Estimates from a network trained on simulations for real and hypothetical materials (not first-principles results):

LiIn₃P₂Se₂ (space group P-4m2) by ML-r²SCAN+rVV10 and r²SCAN -> highest longitudinal piezoelectric coefficient g 27 mV m/N
AuClF₆ (space group P2₁) by ML-r²SCAN+rVV10 and r²SCAN -> frequency of the most intense IR-active phonon 588 1/cm
Sm3V8Ga4Ni8 (space group P4/nmm) by ML-r²SCAN (remark: 4f moments left out) -> spin polarization P at the Fermi energy 8 %
double perovskite Ca₂CrTaO₆ by ML-r²SCAN+U and HSE06 -> frequency of the most intense IR-active phonon 469 1/cm
SrMgNiF₆ (space group P-31c), T = 300 K by ML-r²SCAN+U -> percent 4-phonon contribution to τ⁻¹ of heat-carrying phonons 8.1
CoAl₂Te₄ (space group I-4) by ML-r²SCAN -> magnetization 0.000 T
Sc₂InAlN (space group P4/mmm) by ML-r²SCAN -> ΔH_f (incl. SOC) -1.01 eV/atom
Li4Y3VO8 (space group C2), at 300 K by ML-r²SCAN+U -> frequency at 90% cumulative lattice thermal conductivity 224 1/cm
Ti2WPd (space group P4/mmm) by ML-r²SCAN -> optical dielectric constant (imaginary part, 633 nm) 30.2
Ti₅V₇Zn₉PtRh₁₄ (space group P1) by ML-r²SCAN -> ρ 9.3 g cm⁻³
Ca₃PtSn₁₂ (space group P4/mmm) by ML-r²SCAN -> CIELAB lightness L* 91.1
ITiAlRu2Rh3B2 (space group P2/m) by ML-r²SCAN -> absolute value of the spin polarization at E_F 2.7 %
Be₂B₂O₅ (space group P2₁) by ML-r²SCAN -> maximum polar LO phonon wavenumber 1331 1/cm
RbGa₇ (space group R-3m) by ML-r²SCAN -> electronic DOS g(E_F) 0.167 per eV per atom
LaMo₆Sn₈ (space group R-3) by ML-r²SCAN -> imaginary part of the dielectric constant due to interband transitions at 1.25 eV 18.6
Mg₂Be₃CN₂ (space group P6₃/mmc) by ML-r²SCAN -> maximum phonon gap 0 1/cm